Surrogate-model predictions

## CdO(100) with a BaSnF₆(011̄2) overlayer
estimated r2SCAN+rVV10 results
W_sep: 0.42 J m-2

## TlCl(100) with a Ge₂Sb₂Te₅(0001) overlayer
estimated r2SCAN+rVV10 results
W_sep: 0.22 J m-2